Crystal, Symmetry, Functional, Splitting between the top valence band and the next same-spin band [eV]
Fe1 O6 Sb3, Pmn21, ML-r2SCAN+U, 0.00
Cr2 Ni2 O9 Ti2, P-3c1, ML-r2SCAN+U, 0.00